Rough figures, taken from calculations and perturbed at random.

For the E$_{c}$ − ε(3-/4-) of a complex of a vacant Ge site and Si substituting for Ge in rutile GeO$_{2}$ (P4$_{2}$/mnm, No. 136) (remark: Si_Ge–v_Ge(-4) may not be converged; Si_Ge–v_Ge can rearrange into a lower defect), approximate HSE06 yields about 1.95 eV.
For the E$_{c}$ − ε(+/0) of a complex of Y substituting for Hf and P substituting for Si in tetragonal HfSiO$_{4}$ (I4$_{1}$/amd, No. 141), approximate HSE06 yields 6.91 eV.
For the E$_{c}$ − ε(+/-) of a complex of a vacant Zn site and Cl substituting for S in zinc-blende ZnS (F$\bar{4}$3m, No. 216) (remark: the host may rearrange around Cl_S–v_Zn(+1)), approximate HSE06 yields about 2.74 eV.
With approximate HSE06, the E$_{c}$ − ε(2+/+) for Mg on Al's site next to interstitial Cu in alpha-Al2O3 (R-3c) (remark: Mg_Al–Cu_i(+2) can rearrange into a lower defect; Mg_Al–Cu_i can rearrange into a lower defect) is 7.03 eV.
The short answer is that the approximate HSE06 E$_{c}$ − ε(2+/0) for Hf on La's site next to Hf on La's site in hexagonal La2O3 (P-3m1) is about 0.76 eV.
The approximate HSE06 result for the E$_{c}$ − ε(7+/5+) of a complex of Si substituting for Hf and N substituting for O in monoclinic ordered Hf$_{0.5}$Zr$_{0.5}$O$_{2}$ (Pc, No. 7, alloy in an ordered configuration) (remark: N_O–Si_Hf(+7) may not be converged; N_O–Si_Hf(+5) has rearranged away from the named sites; N_O–Si_Hf(+5) may not be converged) is about 4.60 eV.
Entry for a complex of Si substituting for B and Si substituting for B in hexagonal BN (remark: Si_B–Si_B(-2) has rearranged away from the named sites): approximate HSE06 E$_{c}$ − ε(0/2-) = about 1.64 eV.
Note on a complex of Si substituting for Hf and La substituting for Hf in monoclinic ordered Hf$_{0.5}$Zr$_{0.5}$O$_{2}$ (Pc, No. 7, alloy in an ordered configuration) (remark: La_Hf–Si_Hf(-1) can rearrange into a lower defect; some electrons of La_Hf–Si_Hf(-3) may be the host's own): E$_{c}$ − ε(-/3-) with approximate HSE06 is about 0.63 eV.
The short answer is that the approximate HSE06 E$_{c}$ − ε(+/0) for B on Ga's site next to interstitial H in zinc-blende GaAs (F-43m) is 1.36 eV.
Here the E$_{c}$ − ε(2+/+) for a complex of interstitial H and Ca substituting for Hf in baddeleyite-type HfO$_{2}$ (remark: the host may rearrange around Ca_Hf–H_i(+2); the host may rearrange around Ca_Hf–H_i(+1)) is given by approximate HSE06 as 5.5 eV.
Approximate HSE06 | Si on Hf's site next to a vacancy of O in HfO2 (Pca21) | E$_{c}$ − ε(0/-) | 1.2 eV
Using approximate HSE06, we find that the E$_{c}$ − ε(0/-) for a complex of a vacant Ge site and P substituting for Ge in zinc-blende Si$_{0.5}$Ge$_{0.5}$ (F$\bar{4}$3m, No. 216, alloy in an ordered configuration) (remark: P_Ge–v_Ge(0) can rearrange into a lower defect; P_Ge–v_Ge(-1) can rearrange into a lower defect; the host may rearrange around P_Ge–v_Ge(-1); P_Ge–v_Ge can rearrange into a lower defect) is 0.7 eV.
The value we adopt for the approximate HSE06 E$_{c}$ − ε(2+/+) of a complex of Zr substituting for Al and Zr substituting for Al in alpha-Al$_{2}$O$_{3}$ (R$\bar{3}$c, No. 167) is about 2.5 eV.
